Predictions of a model fitted to DFT for possibly hypothetical materials

Calculations on the (211) surface of Ca4ZnIn3 (P4/mmm) with ML-r2SCAN yield a work function φ of 3.11 eV.

Calculations on the interface between PtAl$_2$ and AlGaN$_2$ (000$\bar{1}$) with ML-r2SCAN yield an interfacial energy of 1.24 J/m^2.